At the ML-r2SCAN with HSE06 band edges level, Co on Li's site in Li3BN2 in P21/c (remark: further charges may be stable) shows an ε(0/-) − E_v of 3.66 eV.
According to ML-DD-RSH-CAM, Li substituting for Cd (Li_Cd) in tetragonal Cd5OS4 in #119 (remark: further charges may be stable) has an ε(0/-) − E_v of 1.17 eV.
At the ML-HSE06 level, O substituting for S (O_S) in monoclinic BaS2 (barium disulfide) in #15 (remark: further charges may be stable) shows an ε(0/-) − E_v of 2.15 eV.
According to ML-r2SCAN with HSE06 band edges, C substituting for N (C_N) in triclinic SrMoON2 in #1 (remark: further charges may be stable) has an ε(0/-) − E_v of 0.80 eV.
At the ML-HSE06 level, the O self-interstitial (O_i) in orthorhombic Tl2MoO4 (thallium(I) molybdate) in #70 (remark: further charges may be stable) shows an ε(0/-) − E_v of 1.51 eV.
According to ML-r2SCAN+rVV10 with HSE06 band edges, C substituting for S (C_S) in orthorhombic Ag2GeTeS2 in #44 (remark: further charges may be stable) has an ε(0/-) − E_v of 0.58 eV.
According to ML-r2SCAN with HSE06 band edges, N substituting for O (N_O) in orthorhombic SrMn2O4 in #57 (remark: further charges may be stable) has an ε(0/-) − E_v of 1.85 eV.
According to ML-r2SCAN with HSE06 band edges, Fe substituting for F (Fe_F) in cubic KY3F10 (remark: further charges may be stable) has an ε(0/-) − E_v of 6.66 eV.
At the ML-HSE06 level, S substituting for F (S_F) in tetragonal Ba2ZnF6 in #139 (remark: further charges may be stable) shows an ε(0/-) − E_v of 2.66 eV.
At the ML-r2SCAN with HSE06 band edges level, Ho vacancy in Li3HoP2 in P-3m1 (remark: further charges may be stable; 4f levels left out) shows an ε(0/-) − E_v of 0.00 eV.
According to ML-r2SCAN with HSE06 band edges, C substituting for O (C_O) in monoclinic Li3TaO4 (trilithium tantalate) in #15 (remark: further charges may be stable) has an ε(0/-) − E_v of 3.07 eV.
At the ML-r2SCAN+rVV10 with HSE06 band edges level, Sb substituting for Te (Sb_Te) in monoclinic Ag2HgGeTe2S2 in #5 (remark: further charges may be stable) shows an ε(0/-) − E_v of 0.41 eV.
According to ML-r2SCAN with HSE06 band edges, a vacancy on the N sublattice (V_N) in triclinic La6N3S4Br in #1 (remark: further charges may be stable) has an ε(0/-) − E_v of 2.72 eV.
At the ML-HSE06 level, Ni on Au's site in Au2O(TeO3)2 in Pba2 (remark: further charges may be stable) shows an ε(0/-) − E_v of 1.50 eV.
At the ML-r2SCAN+rVV10 with HSE06 band edges level, Gd substituting for Hf (Gd_Hf) in trigonal HfSe2 (hafnium(IV) selenide) in #164 (remark: further charges may be stable; 4f levels left out) shows an ε(0/-) − E_v of 0.00 eV.
According to ML-r2SCAN+rVV10 with HSE06 band edges, the In self-interstitial (In_i) in orthorhombic ordered In2Se0.5S2.5 in #74 (remark: further charges may be stable) has an ε(0/-) − E_v of 1.71 eV.
At the ML-r2SCAN with HSE06 band edges level, a Te-on-Ga antisite defect (Te_Ga) in orthorhombic Y3GaTe6 in #36 (remark: further charges may be stable) shows an ε(0/-) − E_v of 0.59 eV.
According to ML-r2SCAN with HSE06 band edges, Li substituting for Ca (Li_Ca) in orthorhombic ordered Sr0.75Ca0.25O in #65 (remark: further charges may be stable) has an ε(0/-) − E_v of 0.82 eV.
According to ML-r2SCAN with HSE06 band edges, a vacancy on the Cu sublattice (V_Cu) in hexagonal Sc2CuZn2P3 in #194 (remark: further charges may be stable) has an ε(0/-) − E_v of 0.02 eV.
According to ML-r²SCAN, C substituting for Al (C_Al) in cubic AlN (aluminium nitride) in #223 (remark: further charges may be stable) has an ε(0/-) − E_v of 3.69 eV.
At the ML-HSE06 level, V on Ta's site in Li4Ta3NbO12 in R3 (remark: further charges may be stable) shows an ε(0/-) − E_v of 2.92 eV.
At the ML-HSE06 level, Zr substituting for Y (Zr_Y) in triclinic YAlTe3 in #1 (remark: further charges may be stable) shows an ε(0/-) − E_v of 1.61 eV.
According to ML-HSE06, a vacancy on the P sublattice (V_P) in tetragonal BeCdSn2P4 in #82 (remark: further charges may be stable) has an ε(0/-) − E_v of 0.83 eV.
According to ML-r2SCAN with HSE06 band edges, N on O's site in Th3GeO8 in I-42m (remark: further charges may be stable) has an ε(0/-) − E_v of 1.93 eV.
At the ML-HSE06 level, Mg substituting for Ga (Mg_Ga) in orthorhombic La3GaO6 in #36 (remark: further charges may be stable) shows an ε(0/-) − E_v of 0.82 eV.
At the ML-HSE06 level, P substituting for S (P_S) in monoclinic Sb2AsS2 in #12 (remark: further charges may be stable) shows an ε(0/-) − E_v of 0.00 eV.
According to ML-DD-RSH-CAM, a vacancy on the Se sublattice (V_Se) in orthorhombic LiScSe2 in #33 (remark: further charges may be stable) has an ε(0/-) − E_v of 3.53 eV.
According to ML-r2SCAN+rVV10 with HSE06 band edges, O substituting for S (O_S) in triclinic CsS3 in #2 (remark: further charges may be stable) has an ε(0/-) − E_v of 1.73 eV.
According to ML-HSE06, H vacancy in La8H8Se7S in P-6m2 (remark: further charges may be stable) has an ε(0/-) − E_v of 2.63 eV.
At the ML-HSE06 level, Li substituting for Cd (Li_Cd) in tetragonal CdIn2GeAs4 in #121 (remark: further charges may be stable) shows an ε(0/-) − E_v of 0.01 eV.
According to ML-HSE06, a W-on-S antisite defect (W_S) in rhombohedral WS2 (tungsten disulphide) in #160 (remark: further charges may be stable) has an ε(0/-) − E_v of 1.11 eV.
According to ML-r2SCAN with HSE06 band edges, a vacancy on the Mg sublattice (V_Mg) in cubic MgS2 in #205 (remark: further charges may be stable) has an ε(0/-) − E_v of 0.86 eV.